Properties predicted by machine learning.

ML-r²SCAN gives Al<sub>7</sub>O<sub>2</sub>F<sub>17</sub> in C2 an ε<sub>s</sub> of 5.45.

ML-r²SCAN predicts that BaTi<sub>2</sub>Ge<sub>2</sub>Pb<sub>2</sub>O<sub>13</sub> in P3 has an ε<sub>s</sub> of 19.2.

ML-r²SCAN gives BaHo<sub>2</sub>PdO<sub>5</sub> in P4/mbm an ε<sub>s</sub> of 22.9.

ML-r²SCAN gives Os<sub>4</sub>Ga<sub>2</sub>Al<sub>2</sub>Ge<sub>3</sub> in P-4c2 an ε<sub>s</sub> of 59.4.

ML-r²SCAN predicts that Ba<sub>3</sub>Zr<sub>2</sub>Sc<sub>4</sub>O<sub>13</sub> in R3 has an ε<sub>s</sub> of 31.8.

ML-r²SCAN gives La<sub>2</sub>PoO<sub>2</sub> in I4/mmm an ε<sub>s</sub> of 22.7.

ML-r²SCAN gives ErGaO<sub>3</sub> in Pm-3m an ε<sub>s</sub> of 73.

ML-r2SCAN, with HSE06's ε∞ predicts that CoFeCrO<sub>4</sub> in Imma has an ε<sub>s</sub> of 11.5.